These calculated values have been blurred a little, so none is exact.

In this work, the work of separation for AlInP2 (001) [zincblende (100)] with a Cs2S3 (010) overlayer at the approximate r2SCAN+rVV10 level is about 0.37 J/m².
As for Al on Zr's site next to C on O's site in HfZrO4 (Pc, an ordered alloy), the binding energy (positive if they attract) (Al_Zr(-1) + C_O(+1) → Al_Zr–C_O(0)) with approximate HSE06 hybrid DFT comes out at about 1.36 eV.
For a system consisting of a complex of a C dopant on an O site and a Mg dopant on a Zr site in monoclinic ZrO2, the approximate HSE06 hybrid DFT binding energy (positive if they attract) (between neutral defects) is 4.65 eV.
For a Hf dopant on a La site in hexagonal La2O3 (P-3m1) (remark: a level of Hf_La(0) may be missing), we find the approximate HSE06 hybrid DFT metastable transition level above valence band (0/-1) to be about 5.12 eV.
Our approximate r2SCAN meta-GGA estimate of the top of the highest hop in which the guest moves for migration of the Pd_Au–V_Au pair in Au (Fm-3m, fcc) is about 1.61 eV.
Checked the approximate HSE06 hybrid DFT binding energy (positive if they attract) (between neutral defects) for Zn on Ga's site next to a vacancy of N in wurtzite GaN (P63mc) and got about 3.8 eV.
